Estimates for ideal, clean interfaces

Ta₃AlC₂(0001)/PtCoO₂(0001) stack by ML-r²SCAN+rVV10 => work of separation W_sep 7.46 J/m^2
PdCoO₂(0001)/ScGe(001) stack by ML-r²SCAN+rVV10 => work of separation W_sep 4.23 J/m^2
Cu₃Au(111)/NbC(001) interface by ML-r²SCAN+rVV10 (remark: this method has passed no lab check, and failed one on pairs that react) => work of separation W_sep 2.14 J/m^2
Th(100)/Rb₂PbCl₆(110) stack by ML-r²SCAN+rVV10 (remark: this method failed a lab check: work of separation) => work of separation W_sep 2.83 J/m^2
Fm-3m NiSi2(110) on Pm-3m MgPd(110) by ML-r²SCAN+rVV10 => work of separation W_sep 2.58 J/m^2
Nb(100)/YB₁₂(100) stack by ML-r²SCAN+rVV10 => work of separation W_sep 5.02 J/m^2
Hf₅Ge₃(101̄0)/Th(100) stack by ML-r²SCAN+rVV10 => work of separation W_sep 2.94 J/m^2
P4/mmm Sr2Nb5O9(001) on P63/mmc MnBi(10-10) by ML-r²SCAN+rVV10 => work of separation W_sep 0.86 J/m^2
NiAl(110) on TaN-ended Ta2N(−12−11) (ε-Fe2N structure) by ML-r²SCAN+rVV10 (remark: this method has passed no lab check, and failed one on pairs that react) => work of separation W_sep 3.43 J/m^2
OsSi(100)/CaIn₂P₂(0001) stack by ML-r²SCAN+rVV10 => work of separation W_sep 2.63 J/m^2
Li(111)/CaMg₂Bi₂(0001) stack by ML-r²SCAN+rVV10 (remark: this method failed a lab check: work of separation) => work of separation W_sep 1.24 J/m^2
Ce(111) on Sr-ended SrMoO3(001) (cubic perovskite structure) by ML-r²SCAN+rVV10 (remark: this method has passed no lab check, and failed one on pairs that react) => work of separation W_sep 1.78 J/m^2
ScPt₃(111)/AlGaN₂(100) [wurtzite (11-20)] stack by ML-r²SCAN+rVV10 (remark: this method failed a lab check: work of separation) => work of separation W_sep 2.48 J/m^2
Au(111)/Sc-terminated ScB₂(0001) interface by ML-r²SCAN+rVV10 (remark: this method has passed no lab check, and failed one on pairs that react) => work of separation W_sep 3.41 J/m^2
ZrPtGe(100)/LiPd(101̄1) stack by ML-r²SCAN+rVV10 => work of separation W_sep 2.9 J/m^2
Ta₅B₆(111)/Pt(100) stack by ML-r²SCAN+rVV10 => work of separation W_sep 5.05 J/m^2
Pnma YF3(010) on F-43m SiC(100) by ML-r²SCAN+rVV10 => work of separation W_sep 2.13 J/m^2
TaGe₂(101̄0)/TaO₂(100) stack by ML-r²SCAN+rVV10 => work of separation W_sep 1.34 J/m^2
TaSi₂(101̄0)/V₃Si(100) stack by ML-r²SCAN+rVV10 => work of separation W_sep 4.9 J/m^2
PtS₂(0001)/Cs₂HgO₂(001) stack by ML-r²SCAN+rVV10 => work of separation W_sep 0.27 J/m^2
Fd-3m ZnRh2O4(100) on Fd-3m ZnGa2O4(100) by ML-r²SCAN+rVV10 => work of separation W_sep 4.83 J/m^2
Pm-3m Ti3AlC(100) on Fm-3m PbSe(110) by ML-r²SCAN+rVV10 (remark: this method failed a lab check: work of separation) => work of separation W_sep 1.67 J/m^2
Sn(110)/CsICl₂(123̄2) stack by ML-r²SCAN+rVV10 (remark: this method failed a lab check: work of separation) => work of separation W_sep 0.26 J/m^2
Fm-3m Al(100) on Pm-3m TbMg(100) by ML-r²SCAN+rVV10 => work of separation W_sep 2.42 J/m^2